Machine-learning estimates, not calculations

With estimated r2SCAN+rVV10, we obtain for a rhombohedral RbHoO2(10-14)/CdSb-type ZnAs(100) junction a work per unit area to separate the interface into two free surfaces of 0.6 J/m².

With estimated r2SCAN+rVV10, we obtain for a rhombohedral Ni3S2(21-31)/TaN(10-11) [P-6m2] junction a work per unit area to separate the interface into two free surfaces of 3.13 J/m².

Calculations on Pm-3m PrCd(100) on P-3m1 Ag2F(10-10) with estimated r2SCAN+rVV10 yield a work per unit area to separate the interface into two free surfaces of 3.17 J/m².

Calculations on a trigonal Ti3O(0001)/MoSi2-type TaNi2(110) junction with estimated r2SCAN+rVV10 yield a work per unit area to separate the interface into two free surfaces of 4.74 J/m².

Calculations on a cubic LaRh2(110)/orthorhombic NdGaO3(100) junction with estimated r2SCAN+rVV10 (remark: this method failed a lab check: work of separation) yield a work per unit area to separate the interface into two free surfaces of 2.23 J/m².

With estimated r2SCAN+rVV10, we obtain for a C49 ZrSi2(010)/tetragonal K2PtCl4(201) junction (remark: this method failed a lab check: work of separation) a work per unit area to separate the interface into two free surfaces of 1.66 J/m².

Calculations on a rhombohedral Bi4Se3(0001)/rhombohedral SnSb2Te4(0001) junction with estimated r2SCAN+rVV10 (remark: this method failed a lab check: work of separation) yield a work per unit area to separate the interface into two free surfaces of 0.41 J/m².

With estimated r2SCAN+rVV10, we obtain for a cubic Mo3Ga(111)/hexagonal Tc(0001) junction a work per unit area to separate the interface into two free surfaces of 5.07 J/m².